# Output of a DFT surrogate for real and hypothetical materials

crystal & space group & case & functional & remark & IP [eV] \\
\hline
Na5Zr2F13 & C2/m & (001) surface, from the bulk band edges & ML-HSE06 hybrid DFT & - & 9.62 \\
MoTaZn2O6(010) surface & P21/m, No. 11 & from the bulk band edges & ML-r²SCAN+U & - & 5.08 \\
Zn2Y2O5(100) surface & C2/c, No. 15 & from the bulk band edges & ML-r2SCAN meta-GGA & - & 5.76 \\
YLaTe3(101) surface & Cmcm, No. 63 & from the bulk band edges & ML-r²SCAN+rVV10 & - & 5.21 \\
PdSr2TeO6(001) surface & C2/m, No. 12 & from the bulk band edges & ML-HSE06 hybrid DFT & - & 4.85 \\
Nd2NCl3(110) surface & Pbcn, No. 60 & from the bulk band edges & ML-HSE06 hybrid DFT & 4f levels left out & 6.82 \\
Cu2CsSbCl6(11-26) surface & R-3, No. 148 & from the bulk band edges & ML-HSE06 hybrid DFT & - & 6.07 \\
VNaRb2Sb6(20-21) surface & P3, No. 143 & from the bulk band edges & ML-HSE06 hybrid DFT & - & 3.72 \\